Estimated by a model fitted to DFT

TaC(100)/MgH2(101) interface; ML-r2SCAN+rVV10 (remark: this method failed a lab check: work of separation); work of separation: 1.71 J/m²
Cu(100)/La3TaO7(110) interface; ML-r2SCAN+rVV10 (remark: this method failed a lab check: work of separation); work of separation: 0.99 J/m²
P-31c Ti3O(0001) on P63/mmc V2GaC(0001); ML-r2SCAN+rVV10; work of separation: 5.22 J/m²
TiAl(101) on a N-terminated Ti3AlN(001) substrate; ML-r2SCAN+rVV10 (remark: this method has passed no lab check, and failed one on pairs that react); work of separation: 3.07 J/m²